formula, symmetry, method, ΔEf [eV per atom]
Sr8Zn6Ga3Sn4Au3, Ibam, ML-r2SCAN, -0.6